Q: What does an ML model of a dielectric-dependent hybrid with spin–orbit coupling give for a PbSnO3/KTaxNb1−xO3 (x = 0.5) heterostructure on BaHf0.75Ti0.25O3(001) (remark: this method failed a lab check)?
A: The hole barrier from the first layer into the second is 0.25 eV.

Q: What does ML-r²SCAN+rVV10 give for a-SiO2–HfO2 (74 mol% SiO2, 26 mol% HfO2) (remark: a learned potential made the glass)?
A: The formation energy is -3.12 eV/atom.

Q: What does ML-r²SCAN+rVV10 give for a-In33Sb31S36 (at.%) (remark: a learned potential made the glass)?
A: The density is 5.37 g/cm³.

Q: What does ML-r²SCAN give for CoTi4Te8 [C2/m, No. 12]?
A: The phonon-limited resistivity at 300 K is 139 μΩ cm.

Task: estimate the ML-r²SCAN+rVV10 result for amorphous Ag41Zr6Se53 (remark: a learned potential made the glass).
Answer: Young's modulus 35.1 GPa

Q: What does ML-r²SCAN+rVV10 give for a-(MgO)0.734(La2O3)0.183(ZrO2)0.083 (remark: a learned potential made the glass)?
A: The density is 4.61 g/cm³.

Task: estimate the ML-r²SCAN and HSE06 result for Tl2TeO3 [C2221].
Answer: static permittivity 20.6

Q: What does ML-r²SCAN give for Li3Ba2TaN4 [C2/c]?
A: The static permittivity is 17.5.